RbTlPb2Br6 (space group R3, rhombohedral) | ML-r2SCAN+rVV10 | ΔE to next CB: 0.0 eV
Sr4Ga3F17 (space group Cmc21) | ML-r²SCAN | ΔE to next CB: 0.9 eV
Si24H10At2F8N4 (space group P-1, triclinic) | ML-r2SCAN+rVV10 | ΔE to next CB: 0.2 eV
alpha-Gd2NCl3 | ML-r2SCAN+rVV10 | ΔE to next CB: 0.0 eV
Ra4Sc3F17 (space group P1, triclinic) | ML-r²SCAN | ΔE to next CB: 0.0 eV
LiCaTlF6 (space group P-31c, trigonal) | ML-r²SCAN | ΔE to next CB: 0.4 eV
C18H16F4N2 (space group P-1, triclinic) | ML-r2SCAN+rVV10 | ΔE to next CB: 0.2 eV
HfHSBr (space group R3m) | ML-r2SCAN+rVV10 | ΔE to next CB: 0.4 eV
CsPaBr6 (space group R-3) | ML-r2SCAN+rVV10 | ΔE to next CB: 0.1 eV
AgVS3 (space group P2) | ML-r2SCAN+rVV10 | ΔE to next CB: 0.1 eV
Ca2GdSc4FeGe2O15 (space group C2) | ML-r²SCAN | ΔE to next CB: 0.1 eV
Ba2SbAt (space group P212121, orthorhombic) | ML-r2SCAN+rVV10 | ΔE to next CB: 0.1 eV